Machine-learning estimates for materials that may not exist (not simulated directly).

| formula | space group | system | method | remark | result |
|---|---|---|---|---|---|
| KSbTeSe | Pbcm | - | ML-DFT (r2SCAN) | - | electronic permittivity 9 |
| MnNi3 on SiGe(110) | - | - | ML-DFT (r2SCAN) | - | interface energy 0.8 J/m² |
| glassy Si$_{13}$Sb$_{46}$Se$_{41}$ | - | - | ML-r2SCAN+rVV10 | a learned potential made the glass | density 4.9 g/cm³ |
| Sr3Sb4As2Pd4Ru2 | P3m1 | - | ML-r2SCAN, quasi-harmonic to first order | - | mean linear thermal expansion at 300 K by r2SCAN 13 10⁻⁶/K |
| amorphous Se81Ga19 oxynitride with 5% N | - | - | ML-r2SCAN with HSE06's shift | a learned potential made the glass; this method failed a lab check | predicted Tauc gap 4.3 eV |
| PbTiO3/BiGaO3 on Sr0.5Ca0.5HfO3(001) | - | - | an ML model of a dielectric-dependent hybrid + spin-orbit coupling | this method failed a lab check | electron barrier from the first layer into the second 0.5 eV |
| CuPO$_4$ | C2/c | - | ML-DFT (r2SCAN) | - | mean electron effective mass 4 m_e |
| CaCr2Te4 | C2/m | - | ML-DFT (r2SCAN) | - | predicted band gap 0.0 eV |
| Zn$_3$Sn | P6$_3$/mmc | - | ML-hybrid DFT (HSE06) | - | predicted band gap 0.0 eV |
| Ni1 O5 Pd1 Sm2 | P4/mbm | (110)-oriented surface, from the bulk band edges | ML-hybrid DFT (HSE06) | 4f levels left out | ionization energy 4.5 eV |
| bilayer ZrNI (space group 59) | - | - | ML-r2SCAN+rVV10 | this method failed a lab check | work of separation 0.26 J/m² |
| amorphous Al52Ti33Ge15 oxide | - | - | ML-DFT (r2SCAN) | a learned potential made the glass | static dielectric constant 13 |